Compound	Space group	Functional	Remark	Highest phonon wavenumber at q = 0 (without LO–TO splitting) [1/cm]
SrSn(PO4)2	P-3	ML-DFT-r2SCAN	without LO-TO splitting	1190
MoLa₂O₆	P4₂/mnm	ML-DFT-r2SCAN	without LO-TO splitting	795
C8H11ClOPtS	P-1	ML-r²SCAN+rVV10	without LO-TO splitting	3152
MoCuBa₂O₆	I4/mmm	ML-DFT-r2SCAN	without LO-TO splitting	792
NiPS	P2₁3	ML-DFT-r2SCAN	without LO-TO splitting	439
PtMnSO₆	P-31c	ML-r²SCAN+U	without LO-TO splitting	838
PtSn₂AgGa₂In₅	P1	ML-DFT-r2SCAN	without LO-TO splitting	188
MoMgBaO₅	P2₁/c	ML-DFT-r2SCAN	without LO-TO splitting	907
Sr2BaO2Cl2	C2/m	ML-HSEsol	without LO-TO splitting	479
Cd₆Al₃SbTe₈S	P1	ML-r²SCAN+rVV10	without LO-TO splitting	402
VSnSbO₆	Pbcn	ML-r²SCAN+U	without LO-TO splitting	802
CdSc₂O₄	Pnma	ML-B3LYP	without LO-TO splitting	688
RuPdCl₆	R-3	ML-DFT-r2SCAN	without LO-TO splitting	337
Ba3MgUSe6	R-3c	ML-r²SCAN+rVV10	without LO-TO splitting	246
Ra2CuWO6	I4/mmm	ML-DFT-r2SCAN	without LO-TO splitting	804
CaMn2Ge2	I4/mmm	ML-DFT-r2SCAN	without LO-TO splitting	251
C₁₀H₁₁N₃O₃	P-1	ML-DFT-r2SCAN	without LO-TO splitting	3277
NaBaFe2F9	Fmm2	ML-r²SCAN+U	without LO-TO splitting	589
CaB9N	R-3m	ML-DFT-r2SCAN	without LO-TO splitting	1243
MgBa₃O₄	Cccm	ML-PBE0	without LO-TO splitting	581
NH₄NaMnP₂O₇·3H₂O	Cc	ML-r²SCAN+U	without LO-TO splitting	3643
Sn₂Ni₅Cu₂AlY₄	F-43m	ML-DFT-r2SCAN	without LO-TO splitting	258
ZrY	Pnma	ML-DFT-r2SCAN	without LO-TO splitting	160
BiZn₄AsO	I4mm	ML-r²SCAN+rVV10	without LO-TO splitting	382